# ML estimates for known or invented materials (not simulated directly)

BaNi3O4 [P2/c] by ML-r2SCAN+rVV10 → cell volume per atom 12.5 Å³ per atom
K3As2Br9 [Cm] by ML-r2SCAN+rVV10 → cell volume per atom 31.4 Å³ per atom
Zn2Ge2MoWN8 [I-4m2] by ML-r2SCAN → cell volume per atom 12.1 Å³ per atom
Mo3AlCN [P-3m1] by ML-r2SCAN → cell volume per atom 12.0 Å³ per atom
Sr3PtP4 [Immm] by ML-r2SCAN → cell volume per atom 24.6 Å³ per atom
La8SiSe4S3 [Immm] by ML-r2SCAN+rVV10 → cell volume per atom 27.5 Å³ per atom
KNpS2 [P63/mmc] by ML-r2SCAN+rVV10 → cell volume per atom 26.8 Å³ per atom
TiRh4Pt4 [Cm] by ML-r2SCAN → cell volume per atom 14.5 Å³ per atom